Properties of Cr2BeS4 (Fd-3m, #227)
ML-estimated hardness H: 6.5 GPa

Pt2.499Ir0.012Fe0.5Mn0.962Cu0.027 datasheet
ML-estimated microhardness (typ.): 3.55 GPa